Machine-learning estimates, not calculations

According to ML-predicted HSE06, a defect pair of a substitutional Mg dopant and interstitial Na (Mg_C–Na_i) in cubic diamond (C) has an Eb (positive = bound) for Fermi level at the conduction band minimum of 3.44 eV. According to ML-HSE06, a defect pair of substitutional Lu on the Si site and the Ge vacancy (Lu_Si–V_Ge) in zinc blende SiGe (alloy with ordered site occupancy) has an Eb (positive = bound) for Fermi level at the valence band maximum of 2.29 eV. At the estimated HSE06 level, a defect pair of a substitutional Ga dopant and a substitutional Ti dopant (Ga_Ge–Ti_Ge) in Ge shows an Eb (positive = bound) for neutral pair from neutral constituents of -0.02 eV. At the estimated HSE06 level, a defect pair of substitutional Nb on the Al site and the O vacancy (Nb_Al–V_O) in corundum (Al2O3) shows an Eb (positive = bound) for Nb_Al^× + V_O^× ⇌ (Nb_Al–V_O)^× of 1.34 eV. At the surrogate HSE06 level, Lu on Ga's site next to a vacancy of Ga in zinc-blende GaAs (F-43m) shows an Eb (positive = bound) for neutral pair from neutral constituents of 0.32 eV. According to ML-estimated HSE06, a defect pair of substitutional Al on the Si site and a Si-on-O antisite defect (Al_Si–Si_O) in alpha-quartz SiO2 (P3221) has an Eb (positive = bound) for Al_Si′ + Si_O′′ ⇌ (Al_Si–Si_O)′′′ of -1.21 eV. At the estimated HSE06 level, a defect pair of substitutional Nb on the Ga site and the Ga vacancy (Nb_Ga–V_Ga) in beta-Ga2O3 shows an Eb (positive = bound) for Fermi level in the middle of the gap of 2.86 eV. According to ML-estimated HSE06, a defect pair of interstitial Cu and interstitial Hf (Cu_i–Hf_i) in monoclinic HfO2 (P21/c) has an Eb (positive = bound) for Cu_i^• + Hf_i^• ⇌ (Cu_i–Hf_i)^•• of 0.61 eV.